Estimates from a network trained on simulations for real and hypothetical materials (not simulated directly).

[ML-r2SCAN+rVV10] orthorhombic perovskite SrRuO₃(100)/orthorhombic NiSi(011) interface, fit 4: work function difference (film minus the substrate) = 0.05 eV
[ML-r2SCAN+rVV10] tetragonal Sn(101)/hexagonal TiB₂(10-12) interface, fit 3: work function difference (film minus the substrate) = 0.48 eV
[ML-r2SCAN+rVV10] Im-3m V(100) on Cmcm ZrSi(111): work function difference (film minus the substrate) = -0.41 eV
[ML-r2SCAN+rVV10] Pbam Ti9Se2(010) on P63/mmc Co(0001): work function difference (film minus the substrate) = -1.05 eV